Learned estimates of DFT results for materials that may not exist (not first-principles results)

At the ML-r2SCAN+rVV10 level, the KSiAsTe(101) surface (P2$_{1}$/c) shows an ionisation energy of 4.2 eV.

At the ML-r2SCAN meta-GGA level, CaPbTi$_{2}$O$_{6}$ (Pmc2$_{1}$) shows a hole effective mass of 1.2 m0.